Task: estimate the ML-r2SCAN+rVV10 result for amorphous Ge34Ga29Te37 (remark: a learned potential made the glass).
Answer: ρ 5.4 g/cm³

Task: estimate the ML-r2SCAN+rVV10 result for amorphous 68.4SiO2–21.1K2O–5.9P2O5–4.6B2O3 (mol%) (remark: a learned potential made the glass).
Answer: ρ 2.3 g/cm³

Q: What does an ML model of a dielectric-dependent hybrid with spin–orbit coupling give for β-In0.25Ga1.75O3/β-Al0.75In0.5Ga0.75O3, pseudomorphic on β-Al0.5Ga1.5O3(001) (remark: this method failed a lab check)?
A: The Ev(β-In0.25Ga1.75O3) - Ev(β-Al0.75In0.5Ga0.75O3) is -0.1 eV.

Q: What does ML-DFT (r2SCAN) give for CaTi2S5 (P2/c, no. 13)?
A: The predicted bandgap is 0.6 eV.

Q: What does ML-DFT (r2SCAN) give for Cu2Mn3Se4 (Pna21, no. 33)?
A: The electron band mass is 1.1 mₑ.

Q: What does ML-DFT-PBEsol give for the (001) surface of HfRh2Pt (P4/mmm)?
A: The surface energy is 2.7 J/m^2.

Task: estimate the ML-DFT (r2SCAN) result for a Ni3Sn4 contact to InAlP2(110).
Answer: interface energy 0.9 J/m^2

Q: What does ML-r2SCAN+rVV10 give for the Ru(0001)/fluorite-type CeO2(110) interface (remark: this method failed a lab check)?
A: The work of separation W_sep is 1.8 J/m^2.

Task: estimate the ML-r2SCAN+rVV10 with HSE06 band edges result for Pd(100) deposited on Pr2O2Te(102) (remark: this method failed a lab check; 4f levels left out).
Answer: Schottky barrier to the conduction band 1.6 eV

Q: What does ML-hybrid DFT (HSE06) give for Cd2Pt3O8 (C2/m)?
A: The predicted bandgap is 2.7 eV.

Q: What does ML-DFT-PBEsol give for the (11-23) surface of HfV2B2 (R3m)?
A: The surface energy is 3.0 J/m^2.

Task: estimate the ML model of the study of adsorption in HSE06 (starting from r2SCAN's structures) result for the (110) surface of Co2TiBe (Fm-3m).
Answer: HSE06-calculated hydrogen adsorption energy ΔE_H -1.1 eV

Task: estimate the ML-DFT (r2SCAN) result for amorphous Sb14Ge26Se45Te15 (remark: a learned potential made the glass).
Answer: εs 18

Q: What does ML-r2SCAN+rVV10 give for amorphous 48.2SnO2–17.6In2O3–34.1ZnO (mol%) (remark: a learned potential made the glass)?
A: The Young's modulus of elasticity is 114 GPa.

Task: estimate the ML-DFT (r2SCAN) result for the (010) face of LiBa4Mo2N7 (P2/c, no. 13).
Answer: surface energy 0.6 J/m^2

Task: estimate the ML-r2SCAN with hybrid band edges result for a film of a-B0.9Ca0.1O1.45 on GaN (remark: a learned potential made the glass; this method failed a lab check).
Answer: conduction band discontinuity (B0.9Ca0.1O1.45 relative to GaN) 4.3 eV

Q: What does an ML model of a learned potential give for amorphous Ge7Sb2Te82Se9?
A: The ρ is 5.6 g/cm³.

Q: What does ML-r2SCAN+rVV10 give for C8H10Cr2N6O4Te (C2/c, no. 15)?
A: The valence-band hole effective mass is 10 mₑ.

Task: estimate the ML-DFT (r2SCAN) result for PbTiO3 (P4mm).
Answer: valence-band hole effective mass 0.6 mₑ

Q: What does ML-DFT (r2SCAN) give for the (120) surface of HfTa4As4 (I4/m)?
A: The E_vac − EF is 3.9 eV.

Task: estimate the ML-HSE06 with spin–orbit coupling result for In0.125Ga0.875N/In0.3125Al0.1875Ga0.5N, pseudomorphic on In0.1875Ga0.8125N(10−10) (remark: this method failed a lab check).
Answer: Ev(In0.125Ga0.875N) - Ev(In0.3125Al0.1875Ga0.5N) 0.0 eV

Task: estimate the ML model of a dielectric-dependent hybrid with spin–orbit coupling result for BaSnO3/LaScO3, pseudomorphic on PbZr0.25Sn0.75O3(001) (remark: this method failed a lab check).
Answer: Ev(BaSnO3) - Ev(LaScO3) -0.5 eV

Task: estimate the ML-DFT (r2SCAN) result for the (211) face of GdYAl4 (F-43m, no. 216).
Answer: surface energy 1.4 J/m^2

Task: estimate the ML-r2SCAN+rVV10 result for Cs4Zn3Cu3As3S11 (Imm2, no. 44).
Answer: formation energy from the elements -0.8 eV/atom

Q: What does ML-r2SCAN+U give for ZnCu3Cr8O16 (Cm, no. 8)?
A: The bulk elastic modulus is 189 GPa.

Q: What does ML-r2SCAN+rVV10 give for monolayer GeS on Td-MoTe2?
A: The ideal work of separation (unrelaxed) is 0.3 J/m^2.

Task: estimate the ML-DFT (r2SCAN) result for a neutral sulfur vacancy in MgS (P63mc, no. 186) (S-rich regime).
Answer: formation enthalpy 4.8 eV

Task: estimate the ML-GW (G0W0 from r2SCAN) result for ZrMo2O8 (C2/m, no. 12).
Answer: predicted bandgap 5.0 eV

Task: estimate the ML-r2SCAN+rVV10 result for a neutral iodine vacancy in Cs2AgSbI6 (Fm-3m, no. 225) (I-rich regime).
Answer: formation enthalpy 1.7 eV

Q: What does ML-r2SCAN+rVV10 give for Sr6BiSb2P (P21/c, no. 14)?
A: The valence-band hole effective mass is 2.2 mₑ.

Q: What does an ML model of a learned potential give for amorphous 28.7Al2O3–52.9SiO2–18.4Sc2O3 (mol%)?
A: The ρ is 2.8 g/cm³.

Q: What does ML-HSE06 with spin–orbit coupling give for GaAs/In0.875Al0.125P, pseudomorphic on In0.1875Ga0.8125As(001) (remark: this method failed a lab check)?
A: The Ev(GaAs) - Ev(In0.875Al0.125P) is 0.5 eV.